Er2YbTe4 [Pnma] / ML-r2SCAN meta-GGA / C11 78 GPa
SrPdPtGe2 [I-4m2] / ML-r2SCAN meta-GGA / C11 145 GPa
TiMn3RuP4 [P21/m] / ML-r2SCAN meta-GGA / C11 209 GPa
Sr4CrSeS4O4 [C2/m] / ML-r2SCAN+U / C11 97 GPa